Estimates, from a fitted model

Columns: ML-estimated bulk modulus [GPa]; ML-estimated melting point T_m [kelvin]
FeSiO$_4$ = 80 1386
LiAl(SeC3)2 = 24.4 959
Sn$_4$Er$_2$CN$_6$ = 80 1326
Zr$_{2.86}$N$_{3.73}$O$_{0.27}$ = 216 2559
Er$_4$SiO$_4$ = 118 2340
Ba$_{0.06}$Eu$_{0.94}$C$_2$S$_2$N$_2$ = 23.3 784
HfS$_{1.95}$Se$_{0.05}$ = 38.3 1753
Nb$_{2.95}$In$_{0.539}$Ge$_{0.05}$Te$_4$ (space group P6$_3$/m) = 74 1624
RuGd = 104 1698
RhCoV = 223 1547
Ca0.99Co0.01O2H2 (space group P-3m1) = 32.7 1017
Na$_4$SrN$_6$H$_{12}$ = 21.8 579
InCeO$_3$ = 155 2195
Na$_{0.3}$Eu$_{0.7}$Mg$_{0.46}$Se$_{0.54}$Si$_2$O$_6$ = 101 1563
FeCdAsF = 74 1117
Ga$_{0.48}$Fe$_{0.52}$O$_2$H (space group Pmn2$_1$) = 158 1146